Surrogate-model predictions

Crystal, Space group, Functional, Enthalpy of formation [eV/atom]
K2CO3, P21/c, ML-r2SCAN, -1.90